formula; symmetry; method; transverse sound speed [km/s]
MgRh; P4/mmm; ML-DFT-r2SCAN; 3.02